Machine-learning estimates, not calculations

compound, theory, remark, W_sep [J/m²]
Sc(0001) on CoSi(110) (FeSi structure), ML-r2SCAN+rVV10, "this method has passed no lab check, and failed one on pairs that react", 3.63
fcc copper(110) on orthorhombic LaAsTe(101), ML-r2SCAN+rVV10, this method failed a lab check: work of separation, 1.21